Task: estimate the ML-r2SCAN+U result for the lead cobalt fluoride PbCo2F6 (space group P-31m, No. 162).
Answer: ferromagnetic stabilization energy relative to the lowest competing magnetic order -4 meV per magnetic atom

Task: estimate the ML-DFT-r2SCAN result for Ti4MnInGaSb (space group Pmmm, No. 47).
Answer: ferromagnetic stabilization energy relative to the lowest competing magnetic order -17 meV per magnetic atom

Q: What does ML-DFT-r2SCAN give for gadolinium aluminium garnet (space group Pmna, No. 53)?
A: The ferromagnetic stabilization energy relative to the lowest competing magnetic order is -1 meV per magnetic atom.

Q: What does ML-DFT-r2SCAN give for the beryllium manganese selenide BeMnSe2 (space group P3m1, No. 156)?
A: The ferromagnetic stabilization energy relative to the lowest competing magnetic order is -140 meV per magnetic atom.

Task: estimate the ML-DFT-HSE06 result for Li8ZnMn2O3F8 (space group P3m1).
Answer: ferromagnetic stabilization energy relative to the lowest competing magnetic order -117 meV per magnetic atom

Q: What does ML-r2SCAN+U give for Cr3Te2O12 (space group P31m)?
A: The ferromagnetic stabilization energy relative to the lowest competing magnetic order is 0 meV per magnetic atom.

Task: estimate the ML-r2SCAN+U result for ZnMn3Fe8O16 (space group Pnma).
Answer: ferromagnetic stabilization energy relative to the lowest competing magnetic order -174 meV per magnetic atom

Q: What does ML-DFT-r2SCAN give for Ca9V3Bi6Mo2O15 (space group P21/m, No. 11)?
A: The ferromagnetic stabilization energy relative to the lowest competing magnetic order is -39 meV per magnetic atom.

Q: What does ML-DFT-r2SCAN give for the cerium magnesium gallium germanide Ce6Mg27Ga2Ge3 (space group I212121, No. 24)?
A: The ferromagnetic stabilization energy relative to the lowest competing magnetic order is -2 meV per magnetic atom.

Q: What does ML-r2SCAN+U give for the manganese titanium niobium oxide MnTi5Nb18O36 (space group P3, No. 143)?
A: The ferromagnetic stabilization energy relative to the lowest competing magnetic order is 0 meV per magnetic atom.

Task: estimate the ML-r2SCAN+U+rVV10 result for MgCo2Sb3Rh6S6O12 (space group Cmmm, No. 65).
Answer: ferromagnetic stabilization energy relative to the lowest competing magnetic order -7 meV per magnetic atom

Task: estimate the ML-r2SCAN+U result for GeCu2O4 (space group Fd-3m, No. 227).
Answer: ferromagnetic stabilization energy relative to the lowest competing magnetic order -3 meV per magnetic atom